AlSiPd2Pt11Rh [#6], (100) slab | ML-DFT-r2SCAN | surface energy 1.8 J/m²
LuTe2 [#12], V_Te, in the growth that favours it most | ML-r2SCAN with HSE06 band edges (remark: further charges may be stable) | energy of defect formation with the Fermi level at the gap centre 1.0 eV
YTaS4 [C2/c], (31-1) surface | ML-r2SCAN+rVV10 | ionisation energy 6.5 eV
amorphous silicon scandium lanthanum titanium oxynitride (Si0.84Sc0.1La0.03Ti0.03O1.029N0.604) | an ML model of a learned potential | ρ_mass 2.9 g cm⁻³
berlinite-structured GaPO4(01−12) with a Ta(110) overlayer | ML-r2SCAN+rVV10 with HSE06 band edges | Schottky barrier height for electrons 2.3 eV
amorphous silicon hafnium boron oxynitride (Si0.51Hf0.43B0.06O0.884N0.724) | ML-r2SCAN+rVV10 (remark: a learned potential made the glass) | mass density ρm 5.9 g cm⁻³
PtRuO4 [#65], (100) slab | ML-DFT-r2SCAN | hydrogen adsorption energy calculated with the r²SCAN functional -1.5 eV
Mg3WN4 [Pmn21], at 300 K | ML-DFT-r2SCAN | lattice contribution to thermal conductivity in the isotopically pure limit 41 W/m·K
Ca6Mg2NiAg2Pt [P-4m2] | ML-DFT-r2SCAN | predicted bandgap energy 0.0 eV
Ba2MgMoO6 [#7], (010) slab | ML-DFT-PBEsol | surface energy 1.0 J/m²
SmGa2 [#63], interchange of one Ga atom and one Sm atom, charge: 0 | ML-DFT-r2SCAN | swap energy ΔE_swap for two nearby atoms 3.6 eV
Li5ReO6 [#12], Mo_Re, in the growth that favours it most | ML-r2SCAN with HSE06 band edges (remark: further charges may be stable) | energy of defect formation with the Fermi level at the gap centre 0.2 eV
Mg in hcp Co at 650 K | ML-DFT-r2SCAN | GB segregation free energy -0.5 eV
SrCaP2 [#189], Co_P | ML-DFT-HSE06 (remark: further charges may be stable) | acceptor level (0/1-) above Ev 0.7 eV
Ba2TiO4 [#139] | ML-DFT-r2SCAN (remark: without LO-TO splitting) | top zone-centre optical mode 500 cm^-1
AgBeP [#129], Be_P | ML-DFT-HSE06 (remark: further charges may be stable) | acceptor level (0/1-) above Ev 0.3 eV